Within ML-r²SCAN, Li₄TiS₄ (I4̄2m, #121) (at a temperature of 300 K) is found to have an isotopically pure lattice thermal conductivity of 3.9 W/(m K).

Within ML-r²SCAN, Cd₂SnI₆ (C222₁, #20) is found to have an electronic permittivity by r2SCAN of 5.14.